Surrogate-model predictions

compound; theory; remark; work of separation [J/m²]
bcc Li(110) covered by A15 Cr₃Si(110); ML-predicted r2SCAN+rVV10; -; 2.35
cubic La₂O₃(110) covered by hexagonal Hf₅Ge₃(101̄0); ML-predicted r2SCAN+rVV10; this method failed a lab check: work of separation; 2.15
tetragonal CuAl₂(110) covered by AlB2-type ThNi₂(0001); ML-predicted r2SCAN+rVV10; -; 4.16
tetragonal ZnSiAs₂(101) covered by tetragonal CuGaSe₂(101); ML-predicted r2SCAN+rVV10; -; 0.62
δ-Ni₂Si(001) covered by cubic Sr₃SnO(100); ML-predicted r2SCAN+rVV10; -; 2.13
tetragonal LaCuOSe(101) covered by fcc Pt(100); ML-predicted r2SCAN+rVV10; this method failed a lab check: work of separation; 1.95
cubic SrTe(100) covered by cubic CaSe(100); ML-predicted r2SCAN+rVV10; -; 0.33
P63/mmc C(0001) on I41/amd HfSiO4(101); ML-predicted r2SCAN+rVV10; this method failed a lab check: work of separation; 0.39
rhombohedral ZrCl₂(0001) covered by rhombohedral Ti₂O₃(0001); ML-predicted r2SCAN+rVV10; this method failed a lab check: work of separation; 0.48
tetragonal Ba₂ZrO₄(001) covered by cubic TbHg(100); ML-predicted r2SCAN+rVV10; this method failed a lab check: work of separation; 1.27
Fm-3m LuS(100) on P-3m1 Co2AlSi2(01-11); ML-predicted r2SCAN+rVV10; -; 1.95
trigonal HfSe₂(0001) covered by tetragonal MnO₂(110); ML-predicted r2SCAN+rVV10; -; 0.37
zircon-type GdVO₄(100) covered by rhombohedral Ge₄As₂Te₇(0001); ML-predicted r2SCAN+rVV10; -; 0.31
NiAs-type RhTe(101̄0) covered by hexagonal BaAg₅(0001); ML-predicted r2SCAN+rVV10; -; 1.16
P21/m TaSe3(10-1) on I41/amd WB(001); ML-predicted r2SCAN+rVV10; -; 0.54
P63/mmc Ti3Al(20-21) on Cmcm InVO4(011); ML-predicted r2SCAN+rVV10; this method failed a lab check: work of separation; 3.28
P63/mmc Co(10-10) on I4/m Nb4N5(100); ML-predicted r2SCAN+rVV10; -; 2.55
orthorhombic V₃B₄(001) covered by orthorhombic Cu₃Sn(021); ML-predicted r2SCAN+rVV10; -; 3.44
cubic ZnSe(110) covered by tetragonal TaTe₄(100); ML-predicted r2SCAN+rVV10; this method failed a lab check: work of separation; 0.26
cubic HfO₂(110) covered by hexagonal MoTe₂(0001); ML-predicted r2SCAN+rVV10; -; 0.44
P63/mmc Ti2AlN(0001) on Pnma HfSi(001); ML-predicted r2SCAN+rVV10; -; 3.74
wurtzite-derived Mg₂PN₃(100) covered by cubic PmPo(100); ML-predicted r2SCAN+rVV10; this method failed a lab check: work of separation; 0.74
P41212 TeO2(110) on P-3m1 Nd2O2S(0001); ML-predicted r2SCAN+rVV10; -; 0.89
hexagonal WSe₂(0001) covered by fcc Au(100); ML-predicted r2SCAN+rVV10; this method failed a lab check: work of separation; 0.79